formula  symmetry  theory  ρλ product along the best axis [×10⁻¹⁶ Ω m²]
Mg4Nb2Zn7AgSn2  C2/m, no. 12  ML-r2SCAN meta-GGA  18.0
ScPtRuIn  Pmmm, no. 47  ML-r2SCAN meta-GGA  25.9
Sc27Zn12GaCo11  P-31m  ML-r2SCAN meta-GGA  26.2
Pr2Mn17C3  R-3m, no. 166  ML-r2SCAN meta-GGA  40.6
TmMg2Zn10Sn5Au21  P-6m2, no. 187  ML-r2SCAN meta-GGA  13.1
Y16Mg3Pd4Mn  Cm, no. 8  ML-r2SCAN meta-GGA  31.9
Sn5NpAg6  C2/m, no. 12  ML-r2SCAN+rVV10  17.6
Hf3Ni12Pd  P4/mmm, no. 123  ML-r2SCAN meta-GGA  17.1